Surrogate-model predictions (not calculations):

[ML-r2SCAN shifted to the HSE06 gap] lead chlorapatite (Pb5(PO4)3Cl): refractive index for 589 nm light polarised normal to the c axis = 2.05
[ML-r2SCAN+rVV10 shifted to the HSE06 gap] LiTlCdInBr13 (space group P312): refractive index for 589 nm light polarised normal to the c axis = 2.43
[ML-r2SCAN+U shifted to the HSE06 gap] As3 Cd2 Cr6 O48 V9 (space group R-3m, No. 166): refractive index for 589 nm light polarised normal to the c axis = 2.31
[ML-r2SCAN shifted to the HSE06 gap+SOC] In2 Pb3 S4 Se2 (space group R-3m, No. 166): refractive index for 589 nm light polarised normal to the c axis = 4.14